These calculated values have been blurred a little, so none is exact.

Applied to a Hf-on-Al substitution next to a N-on-O substitution in rhombohedral LaAlO3, approximate HSE06 gives the metastable (+3/+2) level's depth below the conduction band minimum as about 4.6 eV.
Approximate HSE06 + SOC puts the VBO (Al0.3125Ga0.6875As − AlAs) for Al0.3125Ga0.6875As/AlAs on GaAs(001) at about 0.21 eV.
Using approximate PBE0, we find that the (+1/0) level relative to the valence band maximum for a Mg-on-B substitution next to a H interstitial in hexagonal BN is 1.0 eV.
In the case of interstitial Fe diffusion in rhombohedral LiTaO3 (triply positive, unpaired electrons: 5) (remark: If the spin changes on the way, to 3 unpaired electrons, the barrier in r2SCAN could be as low as 2.51 eV), the three-dimensional migration energy from approximate r2SCAN is 2.46 eV.
In the case of a Cl-on-Te substitution next to the Te vacancy in zinc-blende ZnTe, the metastable (+3/+2) level relative to the valence band maximum from approximate r2SCAN is 0.92 eV.
As for the Ge0.5625Si0.4375/Ge heterojunction (substrate: Si(001)), the CBO (Ge − Si0.4375Ge0.5625) with approximate HSE06 + SOC comes out at 0.15 eV.
Density functional theory with approximate r2SCAN with HSE06 band edges puts the barrier height ΦBn for the AlGaSb2(001)/YPt2 interface (remark: this method failed its lab check) at about 0.18 eV.
Based on approximate HSE06, the complex binding energy (neutral defects, positive = bound) for an Al-on-Ti substitution next to a Mg-on-Ti substitution in anatase (TiO2) (remark: the host may rearrange around Al_Ti–Mg_Ti(0)) is estimated at 1.2 eV.
What does approximate HSE06 give for the (0/-2) level relative to the valence band maximum of a Si-on-La substitution next to a Si-on-La substitution in hexagonal La2O3 (remark: the host may rearrange around Si_La–Si_La(-2))? 4.43 eV.
Result for the O interstitial at the interface between Si0.75Ge0.25 and the Si(001) substrate (at a coverage of 0.84 × 10¹⁴ atoms cm⁻²) (remark: the alloy is an ordered stand-in; a nearly equal site gives another shift), approximate r2SCAN level, interface segregation energy E_seg with respect to bulk Si: about 0.0 eV.
